Estimated by a model fitted to DFT

With estimated r²SCAN+rVV10, we obtain for the hexagonal Ti$_2$AlC (0001)/hexagonal PbI$_2$ (0001) [4H polytype] interface (remark: this method failed a lab check: work of separation) a work of separation of 1.37 J m⁻². Calculations on RuAl (110) on a Ti$_2$N (111) substrate with estimated r²SCAN+rVV10 (remark: this method has passed no lab check, and failed one on pairs that react) yield a work of separation of 3.66 J m⁻². Calculations on the monoclinic ZnV$_2$O$_6$ (201)/trigonal AgScSe$_2$ (10-10) interface with estimated r²SCAN+rVV10 yield a work of separation of 0.82 J m⁻². With estimated r²SCAN+rVV10, we obtain for CuZn (110) on a BeO (10−10) substrate (remark: this method failed a lab check: a work of adhesion's change between two substrates) a work of separation of 0.66 J m⁻². With estimated r²SCAN+rVV10, we obtain for the orthorhombic LiC (101)/rhombohedral CaCO$_3$ (10-14) interface a work of separation of 0.63 J m⁻². Calculations on the orthorhombic SrSn (111)/cubic BaSe (100) interface with estimated r²SCAN+rVV10 (remark: this method failed a lab check: work of separation) yield a work of separation of 0.45 J m⁻². With estimated r²SCAN+rVV10, we obtain for the hexagonal LaCu$_2$ (0001)/HfO$_2$ (010) [Pbca] interface (remark: this method failed a lab check: work of separation) a work of separation of 1.86 J m⁻². With estimated r²SCAN+rVV10, we obtain for the rock-salt NdTe (100)/trigonal Ag$_2$F (10-10) interface a work of separation of 1.95 J m⁻². Calculations on Ni (001) on a layered boron nitride-type BN (0001) substrate with estimated r²SCAN+rVV10 (remark: this method failed its lab check) yield a work of separation of 0.54 J m⁻². With estimated r²SCAN+rVV10, we obtain for the antifluorite Li$_2$O (111)/hexagonal BN (0001) interface a work of separation of 0.29 J m⁻². With estimated r²SCAN+rVV10, we obtain for Au(001) on Li2CO3(001) (zabuyelite structure) (remark: this method failed a lab check: a work of adhesion's change between two substrates) a work of separation of 0.45 J m⁻². With estimated r²SCAN+rVV10, we obtain for R-3m NiCl2(0001) on C2/c LaNbO4(110) a work of separation of 0.36 J m⁻². With estimated r²SCAN+rVV10, we obtain for Ni (001) on a RuB$_2$ (110) substrate (remark: this method has passed no lab check, and failed one on pairs that react) a work of separation of 4.52 J m⁻². Calculations on the hexagonal TiSe (10-10)/rhombohedral MoB$_2$ (10-14) interface with estimated r²SCAN+rVV10 yield a work of separation of 1.89 J m⁻². With estimated r²SCAN+rVV10, we obtain for the orthorhombic SrSn (111)/rhombohedral NaLuS$_2$ (10-14) interface (remark: this method failed a lab check: work of separation) a work of separation of 0.63 J m⁻². Calculations on P-3m1 Ti2O(01-11) on Fm-3m Ir(111) with estimated r²SCAN+rVV10 yield a work of separation of 5.38 J m⁻². Calculations on P4/mcc NbTe4(110) on Fd-3m Si(110) with estimated r²SCAN+rVV10 (remark: this method failed a lab check: work of separation) yield a work of separation of 1.22 J m⁻². With estimated r²SCAN+rVV10, we obtain for the C15 MgCu$_2$ (111)/rhombohedral InF$_3$ (0001) interface (remark: this method failed a lab check: work of separation) a work of separation of 2.28 J m⁻². With estimated r²SCAN+rVV10, we obtain for the orthorhombic OsP$_2$ (010)/trigonal GaAsO$_4$ (01-12) interface a work of separation of 1.09 J m⁻². Calculations on the orthorhombic CaAg (111)/cubic CaSe (100) interface with estimated r²SCAN+rVV10 (remark: this method failed a lab check: work of separation) yield a work of separation of 0.59 J m⁻². With estimated r²SCAN+rVV10, we obtain for P-6m2 TaN(11-20) on Im-3m Fe(100) a work of separation of 4.3 J m⁻². With estimated r²SCAN+rVV10, we obtain for the orthorhombic OsP$_2$ (101)/cubic SrS (100) interface a work of separation of 0.8 J m⁻². With estimated r²SCAN+rVV10, we obtain for the cubic Ir (110)/orthorhombic ZrSi (010) interface a work of separation of 5.1 J m⁻². Calculations on the TaN (10-10) [P-6m2]/hexagonal Ti (10-10) interface with estimated r²SCAN+rVV10 yield a work of separation of 4.19 J m⁻².